compound; symmetry; functional; result
AuTh4Se3; Pm; ML-r2SCAN+rVV10; plasma frequency 2.6 eV
CsCuAl3Si; P4/nmm; ML-r²SCAN; plasma frequency 3.7 eV
PdNiGe; P4/nmm; ML-r²SCAN; plasma frequency 3.4 eV
ScTi2W2NiCu3; P1; ML-r2SCAN, from the Fermi surface; mean plasma frequency 2.7 eV
W2GeC; P63/mmc; ML-r²SCAN; plasma frequency 5.5 eV
Sr6CaMgCu5Ag; P4/mmm; ML-r²SCAN; plasma frequency 4.3 eV
Sc2N; R-3m; ML-r²SCAN; plasma frequency 3.1 eV
La3Rh2PtSn3; P-62m; ML-r²SCAN; plasma frequency 2.9 eV
Co7Ag; Fm-3m; ML-r²SCAN; plasma frequency 6.4 eV
BaAu2SiMg4; I-42m; ML-r2SCAN+rVV10; plasma frequency 3.6 eV
CaIn2As; Amm2; ML-r²SCAN; plasma frequency 4.7 eV
TaPdCu; P-6m2; ML-r²SCAN; plasma frequency 6.2 eV